Learned estimates of DFT results:

When Np3CeCs3S8 (R-3m) is calculated with ML-HSE06, the predicted band gap is 0.53 eV.
We ran ML-r2SCAN on Re3Mn on amorphous ZrO2 with 4.5 O/nm² between them (remark: a learned potential made the glass; this method failed a lab check) and found that its EWF is 4.46 eV.
When the S_Se + Se_S antisite pair in ordered MoSe0.5S1.5 (P-6m2) (charge: 0) is calculated with ML-r²SCAN+rVV10, the E_f (close antisite pair) is -0.17 eV.
We ran ML-r2SCAN on the Co_Si + Si_Co antisite pair in Co2SrSi2 (I4/mmm) (charge: 0) and found that its E_f (close antisite pair) is 3.18 eV.